Surrogate-model predictions

NdZn(100) with a Ta2AlC(0001) overlayer by ML-r2SCAN+rVV10 => work of separation 3.59 J/m²
Cr(110)/Mo2N(100) (anti-anatase structure) stack by ML-r2SCAN+rVV10 (remark: this method has passed no lab check, and failed one on pairs that react) => work of separation 3.94 J/m²
Nb3Sn(100) with a Pb(100) overlayer by ML-r2SCAN+rVV10 => work of separation 2.12 J/m²
Pa-3 PdAs2(100) on Pm-3m ErMg(100) by ML-r2SCAN+rVV10 => work of separation 3.15 J/m²
Sn(100)/Si-terminated La2SiO5(010) (X1 oxyorthosilicate structure) stack by ML-r2SCAN+rVV10 (remark: this method failed a lab check: a work of adhesion's change between two substrates) => work of separation 0.47 J/m²
Pm-3m SrHg(100) on R-3c Zr3O(10-11) by ML-r2SCAN+rVV10 => work of separation 2.13 J/m²
TiSi2(001) (Cmcm) with a LaPb3(100) overlayer by ML-r2SCAN+rVV10 => work of separation 1.71 J/m²
Pmc21 AlGaN2(010) [wurtzite (10-10)] on Pnnm InS(101) by ML-r2SCAN+rVV10 => work of separation 1.52 J/m²
VP(10-10) with a TiB2(10-11) overlayer by ML-r2SCAN+rVV10 => work of separation 2.8 J/m²
NdB6(111) with a BaMoO3(111) overlayer by ML-r2SCAN+rVV10 => work of separation 2.76 J/m²
Sr3SiO(010) with a Fe2B(001) overlayer by ML-r2SCAN+rVV10 (remark: this method failed a lab check: work of separation) => work of separation 1.91 J/m²
Mo(110) on KMgF3(110) (cubic perovskite structure) by ML-r2SCAN+rVV10 (remark: this method failed a lab check: a work of adhesion's change between two substrates) => work of separation 0.73 J/m²